Note: every value here is a machine-learned estimate of the named method's result; none was calculated or measured. Some random noise has been added.

According to ML-predicted r2SCAN, the relaxed work of separation (cost per unit area of detaching the film, with the impurity on the more favourable face) for an overlayer of Mo(110) on SiO2(100) (rutile structure) with an amount of N equivalent to 0.20 ML at the buried interface (remark: not checked against measurements) equals 0.7 J/m2.
The ML-predicted r2SCAN+rVV10 prediction for the work of separation (relaxed separated slabs minus the joined interface, per unit area, with the impurity on its preferred side) of the TiAl(101)/Ti-ended 211 MAX-type Ti2SnC(0001) boundary decorated with 1.2e15 B atoms per square centimetre (remark: this method has passed no lab check, and failed one on pairs that react) is 4.9 J/m².
Property: relaxed interfacial work of separation; system: TiN(001) on WC-ended W2C(110) (ζ-Fe2N structure) with 7.5e14 B atoms per square centimetre where the two meet (remark: not checked against measurements); ML-predicted r2SCAN value: about 1.64 J/m2.
The work of separation (relaxed separated slabs minus the joined interface, per unit area, with the impurity on its preferred side) obtained with ML-predicted r2SCAN for an interface holding 6.2e14 atoms/cm² of Ti between Ir(111) and rock salt-type TaN(001) (remark: not checked against measurements) is 2.4 J/m2.
What does ML-predicted r2SCAN give for the relaxed film-substrate work of separation of a layer of Ag(001) on a substrate of SiO2(0001) (quartz structure) with S at a coverage of 0.67 ML sandwiched between them (remark: not checked against measurements)? 0.0 J/m².
Note on Zr(0001) on AlF3(11-20) (rhombohedral trifluoride structure) with an amount of C equivalent to 0.91 ML between them (remark: this method failed a lab check: a work of adhesion's change between two substrates): work of separation (relaxed separated slabs minus the joined interface, per unit area, with the impurity on its preferred side) with ML-predicted r2SCAN+rVV10 is about 1.5 J/m2.
The ML-predicted r2SCAN result for the work of separation (relaxed, with the impurity staying on whichever surface gives the lower energy) of the Ir(001)/lithium niobate-type LiTaO3(10-10) stack with 4.3e14 Cl atoms per square centimetre between the layers (remark: not checked against measurements) is 0.1 J/m2.
System: Au(111) on Mo-ended A15-type Mo3Si(001) with N at an areal density of 4.9 nm^-2 trapped beneath the film (remark: this method has passed no lab check, and failed one on pairs that react); functional: ML-predicted r2SCAN+rVV10; impurity-modified work of separation: 1.7 J/m2.
For the K(110)-on-B-ended CuAl2-type Ta2B(001) interface carrying 10.5 atoms of Ti per square nanometre (remark: not checked against measurements), the work of adhesion (energy per area to part the interface into relaxed surfaces, leaving the impurity where the energy is lower) at the ML-predicted r2SCAN level of theory is about 0.57 J/m².
For a system consisting of Bi(0001)/tugarinovite-type MoO2(-101) with F at a coverage of 3/4 ML between film and substrate (remark: not checked against measurements), the ML-predicted r2SCAN interfacial work of separation is about 0.1 J/m².
In ML-predicted r2SCAN+rVV10, the relaxed separation work associated with the AgMg(110)/W2B(101) (CuAl2 structure) boundary decorated with N at a dose of 2.5e14 cm^-2 (remark: this method has passed no lab check, and failed one on pairs that react) is about 2.6 J/m2.
Note on an interface holding Mg at 2.3 atoms per nm² between TiAl(101) and HfO2(-111) (baddeleyite structure) (remark: this method failed a lab check: a work of adhesion's change between two substrates): relaxed work of adhesion with ML-predicted r2SCAN+rVV10 is about 1.1 J/m².
ML-predicted r2SCAN+rVV10 predicts the relaxed work of separation (impurity left on the energetically preferred surface) for an overlayer of TiN(001) on Si2N2O(110) (sinoite structure) with 0.43 ML of C at the buried interface (remark: this method failed its lab check) to be 1.45 J/m².
